Estimates, from a fitted model

The room-temperature ML-estimated c lattice parameter of ZrAl1.8Sn1.2 [I4/mmm, No. 139] is 8.88 Å. The room-temperature ML-estimated c lattice parameter of Sr3DyRu2O9 [P63/mmc] is 19.68 Å. The room-temperature ML-estimated c lattice parameter of CsMn(NO2)3 [R3, No. 146] is 21.76 Å. The room-temperature ML-estimated c lattice parameter of Pr2MgSi2 [P4/mbm, No. 127] is 4.016 Å.